## VTlSe₃(010) surface [Pbcm, No. 57]
ML-r²SCAN+U+rVV10 results
surface energy: 0.24 J/m²

## Ir(001) on HfC(110) (rock salt structure)
ML-r²SCAN+rVV10 results
remark: this method failed a lab check
work of separation: 5.45 J/m²